| Crystal | Method | Remark | Predicted optical gap E$_{opt}$ from Tauc extrapolation [eV] |
|---|---|---|---|
| a-Ga–In–Bi–O (16 at.% Ga, 15.2 at.% In, 8.8 at.% Bi and 60 at.% O) | ML-r2SCAN with HSE06's shift | a learned potential made the glass; this method failed a lab check | 3.08 |